Zr2Br3Cl3 (space group P-62m); ML-r²SCAN+rVV10; effective mass of holes 0.3 m_0
Ag₇BiCu₈Al₁₆S₃₂ (space group Cmm2, no. 35); ML-r2SCAN meta-GGA; effective mass of holes 2.3 m_0
Sr₃Ca₄ZrNb₆O₂₄ (space group P-1, no. 2); ML-r2SCAN meta-GGA; effective mass of holes 5 m_0
CrGeTcO₆ (space group P4₂nm, no. 102); ML-r²SCAN+U; effective mass of holes 3 m_0
La₃Ti₂O₄N₃ (space group Immm, no. 71); ML-r2SCAN meta-GGA; effective mass of holes 0.9 m_0
Ta₂W₂O₁₁ (space group C2/m, no. 12); ML-r²SCAN+U; effective mass of holes 4 m_0
strontium orthophosphate (space group P2₁/c, no. 14); ML-r2SCAN meta-GGA; effective mass of holes 11 m_0
RbAuSe₃ (space group C2/c, no. 15); ML-r²SCAN+rVV10; effective mass of holes 1.0 m_0
La₃Y₁₃O₂₄ (space group C2, no. 5); ML-r2SCAN meta-GGA; effective mass of holes 6 m_0
PtOF₂ (space group I-42d, no. 122); ML-r²SCAN+rVV10; effective mass of holes 5 m_0
BaMnGeS₄ (space group Fdd2, no. 43); ML-r²SCAN+rVV10; effective mass of holes 9 m_0
C₇H₇N₃ (space group Pca2₁, no. 29); ML-r²SCAN+rVV10; effective mass of holes 5 m_0
rock-salt-derived Mg₂NbN₃ (space group C2/m, no. 12); ML-r2SCAN meta-GGA; effective mass of holes 0.7 m_0
beryllium bromide (space group Ibam, no. 72); ML-r²SCAN+rVV10; effective mass of holes 2.8 m_0
Rb₅Na₂Ag₈V₅O₂₀ (space group I-4, no. 82); ML-r²SCAN+rVV10, without spin-orbit coupling, averaged at 300 K, over all directions; direction-averaged hole mass 2.3 m_0
TiGe₂₃N₃₂ (space group R-3m, no. 166); ML-HSE06 with spin-orbit coupling where it matters, averaged at 300 K; average hole effective mass (HSE06) 1.1 m_0
RbTlWS₄ (space group P2₁/m, no. 11); ML-r²SCAN+rVV10; effective mass of holes 1.4 m_0
NaRhGeO4 (space group Pmmn); ML-r2SCAN meta-GGA; effective mass of holes 4 m_0
Tl₂O₂ (space group Immm, no. 71); ML-r²SCAN+rVV10; effective mass of holes 0.8 m_0
CsMo(SO₄)₂ (space group P-3, no. 147); ML-r²SCAN+U; effective mass of holes 15 m_0
RbCdMnCl₅ (space group C2/c, no. 15); ML-r²SCAN+U+rVV10; effective mass of holes 4 m_0
CsNdP₂S₇ (space group P2₁/c, no. 14); ML-r²SCAN+rVV10; effective mass of holes 3 m_0
Sc₇Ti₇Al₇WO₃₈ (space group P-1, no. 2); ML-r2SCAN meta-GGA; effective mass of holes 4 m_0
caesium tetramolybdate (space group P6₃, no. 173); ML-r²SCAN+U; effective mass of holes 10 m_0
Ca3PCl3 (space group Pm-3m); ML-r²SCAN+rVV10; effective mass of holes 0.6 m_0
CaZn₂TeO₆ (space group R3, no. 146); ML-r2SCAN meta-GGA; effective mass of holes 5 m_0
RaIn₂Sn₅Cl₁₄ (space group P4, no. 75); ML-r²SCAN+rVV10; effective mass of holes 3.0 m_0
Cs₂CrVBr₆ (space group C2/m, no. 12); ML-r²SCAN+rVV10; effective mass of holes 9 m_0
LiSnF3 (space group R-3); ML-r²SCAN+rVV10; effective mass of holes 1.7 m_0
FrRb13Hg3H5Cl15 (space group R-3m); ML-r²SCAN+rVV10; effective mass of holes 19 m_0
SrUSiO6 (space group P312); ML-r2SCAN meta-GGA; effective mass of holes 3.2 m_0
K₂LaTe₉As₅ (space group P-3m1, no. 164); ML-r²SCAN+rVV10; effective mass of holes 0.6 m_0